crystal	symmetry	case	theory	remark	result
Pa2O5	C2/c	(100) surface, from the bulk band edges	ML-r2SCAN	-	valence band maximum below the vacuum level 7.0 eV
a-Si23.4Y14.3O50.5N11.8	-	-	an ML model of a learned potential	-	ρ_mass 3.6 g/cm³
CuLaS3Sr	#62	-	ML-r2SCAN+rVV10	-	effective mass of electrons 0.8 m0
Y3Ag3Sb4	I-43d	interstitial Sb, in the growth that favours it most	ML-r2SCAN with HSE06 band edges	further charges may be stable	formation energy for EF in the middle of the band gap 2.8 eV
AsGeS	#52	Ge monovacancy (V_{Ge}), under the most favorable growth conditions for the defect	ML-r2SCAN+rVV10 with HSE06 band edges	further charges may be stable	formation energy for EF in the middle of the band gap 2.3 eV
I4MgPb	#10	-	ML-HSE06	-	estimated band gap Eg 3.2 eV
CaF8Li2Sn	#82	interstitial Sn (Sn_{i}), under the most favorable growth conditions for the defect	ML-r2SCAN with HSE06 band edges	further charges may be stable	formation energy for EF in the middle of the band gap 0.8 eV
KTa0.25Nb0.75O3/SrSn0.75Ti0.25O3 heterostructure grown on BiSc0.25Lu0.75O3(001)	-	-	an ML model of a dielectric-dependent hybrid + spin-orbit coupling	this method failed a lab check	VBO (KTa0.25Nb0.75O3 − SrSn0.75Ti0.25O3) 0.5 eV
F32Ga7Sb8Y	#121	-	ML-r2SCAN	-	estimated band gap Eg 1.0 eV
Ba3NSb	#194	at 300 kelvin	ML-r2SCAN+rVV10	-	lattice contribution to thermal conductivity in the isotopically pure limit 1.5 W/mK
cubic CaO(100) covered by orthorhombic HfSi(210), lattice match 2	-	-	ML-r2SCAN+rVV10 with HSE06 band edges	this method failed a lab check	Schottky barrier to the conduction band 1.8 eV
cubic TiN(100)/perovskite YScO3(001) stack	-	-	ML-r2SCAN+rVV10	this method failed a lab check	ideal work of separation (W_sep) 1.7 J/m2
tetragonal ZnGa2Se4(100) covered by cubic TiN(100)	-	-	ML-r2SCAN+rVV10 with HSE06 band edges	this method failed a lab check	Schottky barrier to the conduction band 0.8 eV
AgInTeSe	Cc	As on Se's site, in the growth that favours it most	ML-r2SCAN+rVV10 with HSE06 band edges	further charges may be stable	formation energy for EF in the middle of the band gap 0.8 eV
CaInPd4Sn2	#166	-	ML-r2SCAN	-	bulk modulus 89 GPa
calcium nitride bromide	#26	interstitial Ca (Ca_{i}), under the most favorable growth conditions for the defect	ML-r2SCAN with HSE06 band edges	further charges may be stable	formation energy for EF in the middle of the band gap 2.2 eV
Ba3PtSr	#44	-	ML-r2SCAN+rVV10	-	bulk modulus 13 GPa
CsF22H6NSi2Sr	#1	(101)-oriented surface	ML-r2SCAN+rVV10	-	valence band maximum below the vacuum level 9.4 eV
Cu2Si3Y3	#63	-	ML-r2SCAN	-	ΔHf -0.7 eV atom⁻¹
monoclinic NbSb2(20-1)/cubic C(100) stack	-	-	ML-r2SCAN+rVV10	this method failed a lab check	ideal work of separation (W_sep) 2.4 J/m2
NiRhSi	#129	-	ML-r2SCAN	-	ΔHf -0.7 eV atom⁻¹
In2Sn3BiF21	P-1	-	ML-r2SCAN	-	hole effective mass mp* 5 m0
AgCe2Li3O6	#12	-	ML-r2SCAN	-	hole effective mass mp* 4 m0
HgZnSeS	I212121	(011) surface	ML-r2SCAN	-	surface energy per unit area 0.3 J/m2